Estimated by a model fitted to DFT

compound & symmetry & system & method & remark & result \\
\hline
cubic InP & F-43m & Ga_P-Mg_In pair & ML-predicted HSE06 & - & charge-neutral pair binding energy 1.21 eV \\
silicon & - & interstitial Mn adjacent to C substituting for Si & surrogate HSE06 & - & reaction energy gain for C_Si(0) + Mn_i(0) → C_Si–Mn_i(0) 0.19 eV \\
2H-MoS2 & P63/mmc & In at a site normally held by Mo and an interstitial Cu atom side by side & estimated HSE06 & - & complex binding energy for total charge -1 0.99 eV \\
bixbyite In2O3 & Ia-3 & Cl substituting for O adjacent to Re substituting for In & ML-HSE06 & shallow levels aren't counted & thermodynamic charge transition level (+4/+3) from the valence band 1.49 eV \\
GaSb & F-43m & Lu migration by the vacancy mechanism, zinc-blende, on Ga's site, paired with a vacancy of Ga, charge -1 & ML-predicted HSE06 & - & migration barrier 2.04 eV \\
wurtzite AlN & P63mc & C interstitial directly beside the Mn_Al substitutional defect & ML-estimated HSE06 & - & energy gain upon Mn_Al(-1) + C_i(-2) → Mn_Al–C_i(-3) -0.54 eV \\
HfZrO4 & Pc & Cd on Zr's site next to Sr on Hf's site, an ordered alloy & ML-estimated HSE06 & - & charge-conserving binding energy for Cd_Zr(-1) + Sr_Hf(0) → Cd_Zr–Sr_Hf(-1) 0.82 eV \\
α-quartz SiO2 & - & nearest-neighbor pair of zirconium in place of one silicon atom and a calcium atom occupying a silicon site & ML-predicted HSE06 & - & binding energy of the neutral pair 1.27 eV \\
SiGe & - & +2 state of mobile interstitial Fe, ordered zinc-blende & estimated r2SCAN & - & energy barrier for diffusion (excluding formation) 0.68 eV \\
β-Ga2O3 & C2/m & Ti in place of one Ga atom next to an extra, interstitial F atom & surrogate HSE06 & - & binding energy (positive if they attract) (Ti_Ga(0) + F_i(-1) → Ti_Ga–F_i(-1)) 0.32 eV \\
anatase TiO2 & - & F_i defect directly beside a single Ag atom replacing Ti & ML-predicted HSE06 & shallow levels aren't counted & ε(0/-1) referenced to the valence band edge 1.13 eV \\
baddeleyite-type HfO2 & - & first-neighbour pair formed by the Sr-on-Hf substitution and Ba occupying one Hf site & ML-estimated HSE06 & - & reaction energy gain for Ba_Hf(0) + Sr_Hf(-2) → Ba_Hf–Sr_Hf(-2) 1.03 eV \\
YOF & R-3m & Zr migration by the vacancy mechanism, rhombohedral, on Y's site, paired with a vacancy of Y, charge -2 & ML-estimated HSE06 & - & kinetic barrier to long-range diffusion 3.24 eV \\
ZnS & F-43m & interstitial Be diffusion, zinc-blende, charge 0 & surrogate HSE06 & - & migration enthalpy 0.84 eV \\
ZrO2 & P21/c & interstitial Cu diffusion, monoclinic, charge 0 & surrogate r2SCAN & - & hopping barrier for long-range diffusion 1.87 eV \\
hexagonal La2O3 & - & C_La-Sn_La complex & ML-predicted HSE06 & shallow levels aren't counted & transition level above valence band (+3/+2) 0.58 eV \\